Estimated by a model fitted to DFT

Compound & Functional & Remark & Work of separation [J/m²] \\
\hline
P42/mnm V8N(110) on Pa-3 PtAs2(100) & ML-predicted r2SCAN+rVV10 & this method failed a lab check: work of separation & 3.9 \\